Estimated by a model fitted to DFT

We ran ML-r2SCAN+rVV10 on monoclinic ZrSe3(001) deposited on fluorite CaF2(110) and found that its separation work is 0.32 J/m^2.

When cubic BaNbO3(100) deposited on hexagonal Ru(10-10) is calculated with ML-r2SCAN+rVV10, the separation work is 3.12 J/m^2.

When cubic LuMg(110) deposited on α-Ti3SiC2(10-12) is calculated with ML-r2SCAN+rVV10, the separation work is 3.06 J/m^2.

When orthorhombic Y4C5(110) deposited on orthorhombic InOF(011) is calculated with ML-r2SCAN+rVV10 (remark: this method failed a lab check: work of separation), the separation work is 2.48 J/m^2.

When cubic VH2(111) deposited on cubic LaRu2(110) is calculated with ML-r2SCAN+rVV10, the separation work is 2.93 J/m^2.

We ran ML-r2SCAN+rVV10 on cubic Mo3Ga(111) deposited on trigonal Pd3P2S8(0001) (remark: this method failed a lab check: work of separation) and found that its separation work is 2.97 J/m^2.

We ran ML-r2SCAN+rVV10 on rhombohedral B(11-20) deposited on orthorhombic SrCO3(101) and found that its separation work is 0.78 J/m^2.

We ran ML-r2SCAN+rVV10 on Nb(110) on a β-NaFeO2-structured MgSiN2(100) substrate (remark: this method failed its lab check) and found that its ideal work of separation (W_sep) is 2.63 J/m^2.